# Estimates from a network trained on simulations (not calculations)

Fe2Ag2Pd3 (I4/mcm, No. 140)
functional: ML-r2SCAN
maximum plasma frequency: 5.9 eV